{"formula": "Ga2GeS4", "sg": "C2/m", "xc": "ML-HSE06 hybrid DFT", "estimated SOC-corrected band gap [eV]": 1.37}
{"formula": "hexagonal PdCuSr3O6", "sg": "P63, No. 173", "xc": "ML-r2SCAN meta-GGA", "estimated SOC-corrected band gap [eV]": 1.07}